Estimated by a model fitted to DFT

diamond, Se on C's site next to interstitial Fe by ML-estimated HSE06 (remark: shallow levels aren't counted) → +1/0 charge-state transition energy above the VBM 3.17 eV
HfO2 [Pca21], Cu_i-O_i complex by ML-HSE06 (remark: shallow levels aren't counted) → -1/-3 charge-state transition energy above the VBM 5.13 eV
wurtzite AlN [P63mc], nearest-neighbor pair of a manganese atom occupying an aluminum site and substitutional potassium on the aluminum sublattice by ML-HSE06 (remark: shallow levels aren't counted) → ε(-2/-3) referenced to the valence band edge 3.79 eV
CuAu-I ordered InGaAs2 [P-4m2], Zr_In-V_Ga complex, an ordered alloy by estimated HSE06 (remark: shallow levels aren't counted) → ε(0/-1) above the valence band maximum 0.07 eV
diamond cubic Si [Fd-3m], Te on Si's site next to interstitial Cu by surrogate HSE06 (remark: shallow levels aren't counted) → +1/0 ionization level above the VBM 1.01 eV
α-quartz SiO2 [P3221], substitutional germanium on the silicon sublattice next to a Zn_Si substitution by estimated HSE06 (remark: shallow levels aren't counted) → thermodynamic charge transition level (-1/-2) from the valence band 2.82 eV
θ-Al2O3, Be on Al's site next to Fe on Al's site by ML-HSE06 (remark: shallow levels aren't counted) → +1/0 thermodynamic level (from VBM) 0.7 eV
zincblende SiGe, pair made of vanadium incorporated on the germanium sublattice and arsenic incorporated on the germanium sublattice, an ordered alloy by ML-predicted HSE06 (remark: shallow levels aren't counted) → (0/2+) transition level above the valence band 0.21 eV
zinc-blende InP, complex of interstitial F and a F_i interstitial by ML-estimated HSE06 (remark: shallow levels aren't counted) → +2/0 charge-state transition energy above the VBM 0.01 eV
zinc-blende GaAs [F-43m], nearest-neighbour configuration of the Ni_i defect and C on the As sublattice by ML-estimated HSE06 (remark: shallow levels aren't counted) → energy of the +1/0 transition above the valence band top 0.3 eV
monoclinic ZrO2, nearest-neighbor pair of a Zr vacancy and a Sn_Zr substitution by ML-estimated HSE06 (remark: shallow levels aren't counted) → (-4/-6) level measured from the valence band maximum 4.75 eV
4H-SiC, C on Si's site next to interstitial Ni by ML-predicted HSE06 (remark: shallow levels aren't counted) → transition level above valence band (+1/0) 1.22 eV
rutile SnO2 [P42/mnm], Nb_Sn-Cu_i complex by ML-estimated HSE06 (remark: shallow levels aren't counted) → ε(+3/+2) − E_V 1.11 eV
Hf0.5Zr0.5O2 in hafnia's polar orthorhombic form, with Hf and Zr in alternate (001) planes, substitutional Ga on the Hf site with Mn substituting for Zr as its nearest neighbour by estimated HSE06 (remark: shallow levels aren't counted) → ε(0/-1) referenced to the valence band edge 1.32 eV
bixbyite Sc2O3, nearest-neighbor pair of a vacant O site and Fe in place of one Sc atom by ML-HSE06 (remark: shallow levels aren't counted) → transition level for +2/+1 relative to the VBM 2.35 eV
cubic Y2O3 [Ia-3], complex of substitutional Ge on the Y sublattice and P in place of one O atom by estimated HSE06 (remark: shallow levels aren't counted) → energy of the +6/+4 transition above the valence band top 1.34 eV
orthorhombic Si2N2O, substitutional Ca on the Si sublattice paired with a Na atom at an interstitial site by surrogate HSE06 (remark: shallow levels aren't counted) → location of ε(-1/-3) above the valence band edge 6.51 eV
HfSiO4 [I41/amd], Sc occupying one Si site and substitutional Al on the Hf site on neighbouring sites by surrogate HSE06 (remark: shallow levels aren't counted) → +2/+1 level relative to the VBM 0.06 eV
cubic BN, La_B substitution beside Be substituting for B by ML-estimated HSE06 (remark: shallow levels aren't counted) → transition level above valence band (0/-1) 1.86 eV
wurtzite GaN, F_N-Hf_Ga pair by ML-predicted HSE06 (remark: shallow levels aren't counted) → transition level above valence band (+3/+1) 1.89 eV
β-Ga2O3, Cr at an interstitial site as a nearest neighbour of the Fe_Ga substitutional defect by estimated HSE06 (remark: shallow levels aren't counted) → ε(+3/+2) above the valence band maximum 1.36 eV
zinc-blende AlAs, lanthanum at an aluminum site paired with a Zr_Al substitution by ML-estimated HSE06 (remark: shallow levels aren't counted) → energy of the 0/-1 transition above the valence band top 2.04 eV
bulk 2H-MoS2, complex of Mn on the Mo site and P replacing a S atom by surrogate HSE06 (remark: shallow levels aren't counted) → transition level for 0/-1 relative to the VBM 0.99 eV
β-Si3N4, nearest-neighbour pair of the P-on-Si substitution and one Ge atom in place of a host Si atom by surrogate HSE06 (remark: shallow levels aren't counted) → -1/-3 level, VBM-referenced 4.99 eV
bixbyite In2O3, nearest-neighbour configuration of C at a site normally held by O and substitutional P on the In site by ML-HSE06 (remark: shallow levels aren't counted) → +4/+2 level relative to the VBM 1.87 eV
anatase TiO2, single Ag atom replacing Ti immediately neighbouring an empty Ti lattice site by ML-estimated HSE06 (remark: shallow levels aren't counted) → ε(0/-1) − E_V 1.16 eV
A-La2O3, Ga_La substitution next to substitutional nitrogen on the oxygen sublattice by estimated HSE06 (remark: shallow levels aren't counted) → (-1/-3) level measured from the valence band maximum 4.52 eV
wurtzite ZnO, single F atom replacing O and one Si atom in place of a host O atom on neighbouring sites by surrogate HSE06 (remark: shallow levels aren't counted) → position of the +5/+3 level above the VBM 0.1 eV
α-quartz GeO2 [P3121], complex of Al on the Ge site and Be replacing a Ge atom by ML-estimated HSE06 (remark: shallow levels aren't counted) → transition level above valence band (-1/-2) 3.24 eV
InGaZnO4 [P2/m], Sb substituting for Zn next to a F interstitial, an ordered alloy by surrogate HSE06 (remark: shallow levels aren't counted) → location of ε(+2/+1) above the valence band edge 2.28 eV